Estimates, from a fitted model

# ML-estimated energy of formation [eV per atom]; ML-estimated heat conductivity [W m⁻¹ K⁻¹]; ML-estimated melting point [kelvins]; ML-estimated hardness [GPa]
iridium(II) sulfide (IrS), -0.36 32 1736 8.1
NbH<sub>5</sub>, 0.05 16 481 2.95
Ti<sub>2</sub>MnSi, -0.55 14 1908 12.4
AlEr<sub>2</sub>O<sub>2</sub>F<sub>5</sub>, -4.11 2.9 1739 6.5
Rb2LiN, -0.06 1.7 672 1.22
dithallium trisulfide (Tl<sub>2</sub>S<sub>3</sub>), -0.24 0.74 663 0.63
Cr<sub>4</sub>Ge<sub>3</sub>, -0.10 2.4 1332 5.5
CdSb<sub>2</sub>F<sub>12</sub>, -2.35 1.7 610 1.54
iron triiodide (FeI<sub>3</sub>), -0.30 1.1 619 0.91
Mn<sub>9</sub>H<sub>2</sub>C<sub>9</sub>Se, -0.01 5.8 1403 8.4
K7CeTl2F16, -2.94 1.2 983 1.20
AlSi<sub>2</sub>, 0.03 55 970 5.7
K3Mn2Br7, -1.65 0.9 823 0.370
ZrC<sub>0.792</sub>Pt<sub>0.198</sub> (Fm-3m, No. 225), -1.07 17 2915 11.9
Ti<sub>2</sub>CeS<sub>6</sub>, -1.66 1.6 1451 2.39
Mn<sub>2</sub>ClF<sub>15</sub>, -1.80 1.4 303 1.52
LiCd, -0.28 90 794 0.56
RbInH2N2, -0.22 3.2 760 2.94
ReF<sub>4</sub>AsO<sub>4</sub>, -1.82 2.0 540 2.05
platinous iodide (PtI<sub>2</sub>) (P4<sub>2</sub>/mnm, No. 136), -0.16 2.6 806 0.93
CdRb<sub>2</sub>Br<sub>4</sub>, -1.67 0.68 776 0.331
Cl<sub>3</sub>W, -0.96 3.2 705 1.83
Ba3MnGa3NiN8, -0.67 3.7 1551 8.5
Cu<sub>0.92</sub>Co<sub>2.07</sub>S<sub>3.6</sub>Se<sub>0.4</sub>, -0.49 5.3 1245 4.97
Au<sub>5</sub>Ni, 0.03 110 1171 2.01
SrAl<sub>3</sub>, -0.26 21 1275 3.44
Hf<sub>5</sub>Cl<sub>3</sub>, -1.19 4.0 1720 3.27
zinc chromate(VI) (ZnCrO<sub>4</sub>), -1.72 3.5 1098 5.6
Sc3BiP2, -1.42 14 2069 5.5
Ag0.79As0.21, 0.04 20 912 1.46
Ba<sub>3</sub>As<sub>2</sub>Se<sub>4</sub>O<sub>4</sub>, -1.86 1.3 1157 2.54
Rb<sub>2</sub>Sb<sub>3</sub>, -0.40 0.9 812 1.20